{"compound": "amorphous SiO2/HfO2 stack with an oxide layer whose cations are 50% beryllium and 50% gadolinium", "method": "ML-r²SCAN", "remark": "a learned potential made the glass; this method failed a lab check; the HfO2 is largely crystalline", "Vth change [V]": -0.23}
{"compound": "monoclinic AlTaF8", "space_group": "P21", "method": "ML-r2SCAN+rVV10", "estimated energy gap [eV]": 6.0}
{"compound": "rhombohedral Sc3TlCr2FeCuO14", "space_group": "R3c", "method": "ML-r²SCAN", "electron band mass [m_e]": 4}
{"compound": "trigonal YTiCu2Rh2", "space_group": "P-3m1", "method": "ML-r²SCAN", "shear modulus of elasticity [GPa]": 40}
{"compound": "monoclinic Y4Ta2Al3C3", "space_group": "C2/c", "method": "ML-r²SCAN", "intraband plasma frequency [eV]": 2.4}
{"compound": "monoclinic Mg6SeS5", "space_group": "C2/m", "system": "substitutional chromium on the magnesium site (CrMg)", "method": "ML-r2SCAN with HSE06 band edges", "remark": "further charges may be stable", "E(1-/0) - E_VBM [eV]": 3.1}
{"compound": "Fe0.8P0.14Zr0.04Ga0.02 metallic glass", "method": "ML-r²SCAN", "remark": "a learned potential made the glass", "per-atom formation energy [eV atom⁻¹]": -0.1}
{"compound": "GaSn", "space_group": "P63/mmc", "method": "ML-r²SCAN", "shear modulus of elasticity [GPa]": 22}
{"compound": "S5H11N2O5P", "space_group": "P-1", "method": "ML-r2SCAN+rVV10", "hole effective mass m_h* [m_e]": 8}
{"compound": "Al0.3125Ga0.6875Sb/In0.6875Al0.3125As0.875Sb0.125 on In0.9625Ga0.0375P(001)", "method": "ML-HSE06+SOC", "remark": "this method failed a lab check", "valence-band edge of Al0.3125Ga0.6875Sb above that of In0.6875Al0.3125As0.875Sb0.125 [eV]": 0.7}
{"compound": "KLaS2(10-14) on top of SrBi2Ta2O9(100)", "method": "ML-r2SCAN+rVV10 with HSE06 band edges", "valence-band edge of KLaS2 above that of SrBi2Ta2O9 [eV]": 1.2}
{"compound": "Nb2SeBr3", "space_group": "C2/m", "method": "ML-r2SCAN+rVV10", "estimated energy gap [eV]": 0.4}
{"compound": "AgNbO3", "space_group": "P21/c", "system": "temperature: 300", "method": "ML-r²SCAN", "average LTC at 300 K excluding isotope scattering, from r2SCAN Boltzmann transport calculations [W/mK]": 1.5}
{"compound": "Y3NiZn3Se2", "space_group": "P1", "method": "ML-r²SCAN", "B_0 [GPa]": 77}
{"compound": "orthorhombic Ca2Si7Ge14C3", "space_group": "Fmm2", "method": "ML-r²SCAN", "ε(0)": 19}
{"compound": "tetragonal beryllium orthosilicate", "space_group": "I-4", "method": "ML-HSE", "high-frequency dielectric constant": 2.8}
{"compound": "orthorhombic Cu2SnTe3", "space_group": "Imm2", "method": "ML-r²SCAN", "shear modulus of elasticity [GPa]": 23}
{"compound": "hexagonal AuPd3B4", "space_group": "P63/m", "method": "ML-r²SCAN", "estimated energy gap [eV]": 0.0}
{"compound": "orthorhombic Rb3KSr3Bi(CO3)4SF3 (010)", "space_group": "Pmm2", "method": "ML-r²SCAN", "valence band maximum below the vacuum level [eV]": 3.7}
{"compound": "tetragonal Al2Fe3Cu4Si3", "space_group": "P4/m", "method": "ML-r²SCAN", "intraband plasma frequency [eV]": 2.5}
{"compound": "monoclinic Mg3GeSbN5", "space_group": "C2/c", "method": "ML-r2SCAN+rVV10", "electron band mass [m_e]": 0.27}
{"compound": "cubic Zr6In2S (111)", "space_group": "Fm-3m", "method": "ML-r2SCAN+rVV10", "surface formation energy [J m⁻²]": 1.6}
{"compound": "tetragonal Ba5PdSe4", "space_group": "I4/mmm", "method": "ML-r2SCAN+rVV10", "remark": "without LO-TO splitting", "ω_max(Γ) [cm⁻¹]": 144}
{"compound": "triclinic CsHP2O6", "space_group": "P-1", "method": "ML-r²SCAN", "high-frequency dielectric constant": 2.3}